Surrogate-model predictions

estimated DFT-HSE06 predicts that a F–P defect pair (F_O–P_Zn) in ZnO (remark: shallow levels aren't counted) has a charge-state transition level (4+/2+) referenced to the VBM of 1.18 eV.
surrogate DFT-HSE06 predicts that an Ag–Ga defect pair (Ag_Ga–Ga_i) in monoclinic Ga2O3 (remark: shallow levels aren't counted) has a charge-state transition level (2+/+) referenced to the VBM of 0.8 eV.
estimated DFT-HSE06 gives a Zn–Zr defect pair (Zn_La–Zr_La) in hexagonal La2O3 (remark: shallow levels aren't counted) a charge-state transition level (2+/+) referenced to the VBM of 0.72 eV.
ML-predicted DFT-HSE06 gives a Cu–In defect pair (Cu_Hf–In_Hf) in orthorhombic HfO2 [Pca21] (remark: shallow levels aren't counted) a charge-state transition level (+/0) referenced to the VBM of 0.61 eV.
ML-estimated DFT-HSE06 predicts that La on Sn's site next to Mg on Sn's site in rutile SnO2 [P42/mnm] (remark: shallow levels aren't counted) has a charge-state transition level (+/0) referenced to the VBM of 0.42 eV.
ML-predicted DFT-HSE06 predicts that a Li–Zr defect pair (Li_Al–Zr_Al) in sapphire (Al2O3) (remark: shallow levels aren't counted) has a charge-state transition level (2+/+) referenced to the VBM of 0.27 eV.
ML-estimated DFT-HSE06 gives a Sc–Y defect pair (Sc_Hf–Y_Hf) in monoclinic ZrHfO4 [Pc] (an ordered alloy) (remark: shallow levels aren't counted) a charge-state transition level (+/0) referenced to the VBM of 0.56 eV.
ML-estimated DFT-HSE06 gives O on C's site next to interstitial Mn in C [Fd-3m] (remark: shallow levels aren't counted) a charge-state transition level (2+/+) referenced to the VBM of 0.15 eV.
ML-DFT-HSE06 gives a defect pair of a N monovacancy and the vanadium interstitial in GaN (remark: shallow levels aren't counted) a charge-state transition level (4+/3+) referenced to the VBM of 0.37 eV.
ML-predicted DFT-HSE06 predicts that a vacancy of Al next to interstitial N in wurtzite AlN [P63mc] (remark: shallow levels aren't counted) has a charge-state transition level (-/2-) referenced to the VBM of 2.98 eV.
ML-DFT-HSE06 predicts that a W–Li defect pair (W_Si–Li_i) in sinoite (Si2N2O) (remark: shallow levels aren't counted) has a charge-state transition level (+/0) referenced to the VBM of 4.12 eV.
ML-estimated DFT-HSE06 gives Ag on Mg's site next to Li on Mg's site in MgO [Fm-3m] (remark: shallow levels aren't counted) a charge-state transition level (+/0) referenced to the VBM of 0.17 eV.
estimated DFT-HSE06 predicts that a Li–O defect pair (Li_Y–O_i) in cubic Y2O3 (remark: shallow levels aren't counted) has a charge-state transition level (0/-) referenced to the VBM of 1.67 eV.
estimated DFT-HSE06 predicts that a Ge–O defect pair (Ge_C–O_i) in 4H-SiC (remark: shallow levels aren't counted) has a charge-state transition level (0/2-) referenced to the VBM of 2.46 eV.
ML-estimated DFT-HSE06 gives a Ta–vacancy defect pair (Ta_Si–V_Si) in beta-Si3N4 (remark: shallow levels aren't counted) a charge-state transition level (+/0) referenced to the VBM of 0.26 eV.
surrogate DFT-HSE06 predicts that an Ag–As defect pair (Ag_Ga–As_Ga) in GaAs (remark: shallow levels aren't counted) has a charge-state transition level (+/0) referenced to the VBM of 0.19 eV.
ML-DFT-HSE06 gives a vacancy of In next to interstitial O in bixbyite In2O3 [Ia-3] (remark: shallow levels aren't counted) a charge-state transition level (-/3-) referenced to the VBM of 2.53 eV.
ML-DFT-HSE06 predicts that a Sr–vacancy defect pair (Sr_B–V_B) in zinc-blende BN (remark: shallow levels aren't counted) has a charge-state transition level (3-/4-) referenced to the VBM of 4.72 eV.
surrogate DFT-HSE06 predicts that a vacancy–Ni defect pair (V_Si–Ni_i) in Si (remark: shallow levels aren't counted) has a charge-state transition level (0/-) referenced to the VBM of 0.57 eV.
ML-predicted DFT-HSE06 gives an In–K defect pair (In_W–K_W) in 2H-WSe2 (remark: shallow levels aren't counted) a charge-state transition level (+/0) referenced to the VBM of 0.18 eV.
surrogate DFT-HSE06 gives a Mo–Ta defect pair (Mo_Zr–Ta_Zr) in monoclinic ZrO2 (remark: shallow levels aren't counted) a charge-state transition level (+/0) referenced to the VBM of 4.29 eV.
ML-estimated DFT-HSE06 predicts that a Mg–Sc defect pair (Mg_Sn–Sc_Sn) in alpha-SnO [P4/nmm] (remark: shallow levels aren't counted) has a charge-state transition level (+/-) referenced to the VBM of 0.2 eV.
ML-predicted DFT-HSE06 predicts that a Sb–F defect pair (Sb_Si–F_i) in α-quartz SiO2 (remark: shallow levels aren't counted) has a charge-state transition level (0/2-) referenced to the VBM of 5.91 eV.
estimated DFT-HSE06 gives an Ag–Mg defect pair (Ag_In–Mg_Zn) in monoclinic ZnGaInO4 [P2/m] (an ordered alloy) (remark: shallow levels aren't counted) a charge-state transition level (-/2-) referenced to the VBM of 1.4 eV.